amorphous Si51Al49 oxynitride with 37% N was studied in an ML model of a learned potential, where its density equals 2.81 g/cm³.
The (010) surface of Mg2Al2PdAu (Pmc21) was studied in ML-r2SCAN, where its work function equals 3.97 eV.
I41/amd Sn(110) on P4/mmm BaNb4O6(001) was studied in ML-r2SCAN+rVV10 (remark: this method failed a lab check), where its work of separation equals 0.96 J/m².
monolayer α-In$_2$Se$_3$ (tetrahedral In down) on a TiN(100) electrode was studied in ML-r2SCAN+rVV10, where its unrelaxed work of separation equals 0.57 J/m².
Within ML-r2SCAN, crystalline AlCr/SiO$_2$ (remark: a learned potential made the glass) is found to have a unrelaxed work of separation of 1.10 J/m².
Ga on Rh's site in RhGaS3 (Pnma) (in the growth that favours it most) was studied in ML-r2SCAN with HSE06 band edges (remark: further charges may be stable), where its formation energy with Fermi level in mid gap equals 0.59 eV.
Within ML-r2SCAN, quasi-harmonic to first order, TaRh2 (I4/mmm) is found to have a mean linear thermal expansion at 300 K by r2SCAN of 7.7 10⁻⁶/K.
C$_8$H$_{12}$MnN$_2$O$_4$S (Pmc2$_1$) was studied in ML-r2SCAN, where its hole mass equals 14.8 m_e.
Within ML-r2SCAN+rVV10 with HSE06 band edges, orthorhombic K$_2$Se$_3$(010) on a chalcopyrite MgGeAs$_2$(001) substrate is found to have a valence offset (film less substrate) of -0.75 eV.
Within ML-r2SCAN+U, a (101) slab of GeWO$_4$ (P2$_1$2$_1$2) is found to have a surface energy of 0.39 J/m².
Within ML-r2SCAN, the Ti–Mn antisite pair in TiMnFeSi (F$\bar{4}$3m) (charge: 0) is found to have an energy to exchange two nearby atoms of 0.13 eV.
ordered Ca$_2$PdGa$_{0.5}$Al$_{0.5}$ (P$\bar{6}$m2) was studied in ML-r2SCAN, where its predicted band gap equals 0.00 eV.